Estimates from a network trained on simulations (not simulated directly):

[ML-r2SCAN] tetragonal BaLuYSn₂Se (#119): E_f = -1.22 eV per atom
[ML-r2SCAN+rVV10 with HSE06 band edges] Rh(111) on PbF2(110) (fluorite structure): n-SBH = 2.71 eV